| compound | method | remark | threshold shift [V] |
|---|---|---|---|
| a-SiO2/a-HfO2 heterostructure with a ternary oxide interlayer of 75 cation% Sr and 25 cation% Nd | ML-r2SCAN | a learned potential made the glass; this method failed a lab check; the HfO2 is largely crystalline | -1.04 |
| a-SiO2/a-HfO2 heterostructure with a ternary oxide interlayer of 75 cation% La and 25 cation% Te | ML-r2SCAN | a learned potential made the glass; this method failed a lab check; the HfO2 is largely crystalline | -0.62 |
| a-SiO2/a-HfO2 heterostructure with a ternary oxide interlayer of 75 cation% Pm and 25 cation% Te | ML-r2SCAN | a learned potential made the glass; this method failed a lab check; the HfO2 is largely crystalline | -0.53 |
| amorphous SiO2/HfO2 with an oxide layer of 75% Mg and 25% B | ML-r2SCAN | a learned potential made the glass; this method failed a lab check; the HfO2 is largely crystalline | -0.29 |
| amorphous SiO2/HfO2 with an oxide layer of 75% Ho and 25% Ta | ML-r2SCAN | a learned potential made the glass; this method failed a lab check; the HfO2 is largely crystalline | -0.23 |
| a-SiO2/(Ba,Zr)Ox/a-HfO2 (interlayer with Ba:Zr = 50:50 and 10.9×10¹⁴ cations cm⁻²) | ML-r2SCAN | a learned potential made the glass; this method failed a lab check; the HfO2 is largely crystalline | -0.86 |
| a-SiO2/a-HfO2 (Pa oxide layer) | ML-r2SCAN | a learned potential made the glass; this method failed a lab check; the HfO2 is largely crystalline | -0.21 |
| a-SiO2/a-HfO2 heterostructure with a ternary oxide interlayer of 50 cation% Cs and 50 cation% Mo | ML-r2SCAN | a learned potential made the glass; this method failed a lab check; the HfO2 is largely crystalline | -1.29 |
| amorphous SiO2/HfO2 with an oxide layer of 75% Ti and 25% Yb | ML-r2SCAN | a learned potential made the glass; this method failed a lab check; the HfO2 is largely crystalline | -0.07 |
| a-SiO2/a-HfO2 heterostructure with a ternary oxide interlayer of 50 cation% B and 50 cation% Sr | ML-r2SCAN | a learned potential made the glass; this method failed a lab check; the HfO2 is largely crystalline | -0.78 |
| a-SiO2/(Gd,Nb)Ox/a-HfO2 (interlayer with Gd:Nb = 50:50 and 3.6×10¹⁴ cations cm⁻²) | ML-r2SCAN | a learned potential made the glass; this method failed a lab check; the HfO2 is largely crystalline | -0.21 |
| a-SiO2/(B,In)Ox/a-HfO2 (interlayer with B:In = 50:50 and 3.6×10¹⁴ cations cm⁻²) | ML-r2SCAN | a learned potential made the glass; this method failed a lab check; the HfO2 is largely crystalline | -0.12 |
| a-SiO2/a-HfO2 heterostructure with a ternary oxide interlayer of 75 cation% Sm and 25 cation% Li | ML-r2SCAN | a learned potential made the glass; this method failed a lab check; the HfO2 is largely crystalline | -0.64 |
| amorphous SiO2/HfO2 with an oxide layer of 50% Ca and 50% W | ML-r2SCAN | a learned potential made the glass; this method failed a lab check; the HfO2 is largely crystalline | -0.49 |
| a-SiO2/a-HfO2 heterostructure with a ternary oxide interlayer of 50 cation% Lu and 50 cation% Nd | ML-r2SCAN | a learned potential made the glass; this method failed a lab check; the HfO2 is largely crystalline | -0.42 |
| a-SiO2/a-HfO2 heterostructure with a ternary oxide interlayer of 50 cation% Ag and 50 cation% Ce | ML-r2SCAN | a learned potential made the glass; this method failed a lab check; the HfO2 is largely crystalline | -0.67 |
| a-SiO2/a-HfO2 heterostructure with a ternary oxide interlayer of 75 cation% Pb and 25 cation% Sm | ML-r2SCAN | a learned potential made the glass; this method failed a lab check; the HfO2 is largely crystalline | -0.81 |
| amorphous SiO2/HfO2 with an oxide layer of 75% Ti and 25% Al | ML-r2SCAN | a learned potential made the glass; this method failed a lab check; the HfO2 is largely crystalline | 0.01 |
| a-SiO2/a-HfO2 heterostructure with a ternary oxide interlayer of 75 cation% Al and 25 cation% Ag | ML-r2SCAN | a learned potential made the glass; this method failed a lab check; the HfO2 is largely crystalline | -0.35 |
| a-SiO2/a-HfO2 heterostructure with a ternary oxide interlayer of 75 cation% Ta and 25 cation% Sc | ML-r2SCAN | a learned potential made the glass; this method failed a lab check; the HfO2 is largely crystalline | -0.12 |
| a-SiO2/a-HfO2 heterostructure with a ternary oxide interlayer of 50 cation% Ca and 50 cation% Pb | ML-r2SCAN | a learned potential made the glass; this method failed a lab check; the HfO2 is largely crystalline | -0.89 |
| a-SiO2/(La,V)Ox/a-HfO2 (interlayer with La:V = 50:50 and 10.9×10¹⁴ cations cm⁻²) | ML-r2SCAN | a learned potential made the glass; this method failed a lab check; the HfO2 is largely crystalline | -0.39 |
| SiO2/HfO2 (amorphous, dipole layer: Al oxide, cation dose: 3.6×10¹⁴/cm²) | ML-r2SCAN | a learned potential made the glass; this method failed a lab check; the HfO2 is largely crystalline | 0.20 |
| a-SiO2/a-HfO2 heterostructure with a ternary oxide interlayer of 75 cation% Ho and 25 cation% W | ML-r2SCAN | a learned potential made the glass; this method failed a lab check; the HfO2 is largely crystalline | -0.23 |